| formula | symmetry | case | method | remark | acceptor ionization energy (0/-) [eV] |
|---|---|---|---|---|---|
| ZnCu₂GeS₄ | Pmn2₁, orthorhombic | vacant Cu site (VCu) | ML-DD-RSH-CAM | further charges may be stable | 0.14 |
| Sr3CaSb8F48 | Cm | Mg on Sb's site | ML-r2SCAN+rVV10 with HSE06 band edges | further charges may be stable | 3.49 |
| PdAl₄HfS₁₀ | P2/c, monoclinic | Sn atom occupying an Al lattice site (SnAl) | ML-hybrid DFT (HSE06) | further charges may be stable | 1.11 |
| GaCuSr₂O₃S | P4/nmm, tetragonal | Ni atom occupying a Ga lattice site (NiGa) | ML-r2SCAN with HSE06 band edges | further charges may be stable | 0.62 |
| ZrHf₇O₁₆ | P1, triclinic | Nb atom occupying a Hf lattice site (NbHf) | ML-r2SCAN with HSE06 band edges | further charges may be stable | 4.21 |
| IrPS | P213 | F on S's site | ML-r2SCAN with HSE06 band edges | further charges may be stable | 2.32 |
| VLaO₄ | P2₁/c, monoclinic | vanadium interstitial | ML-r2SCAN with HSE06 band edges | further charges may be stable | 4.20 |
| Al₂ZnSeS₃ | P1, triclinic | vacant S site (VS) | ML-r2SCAN with HSE06 band edges | further charges may be stable | 3.18 |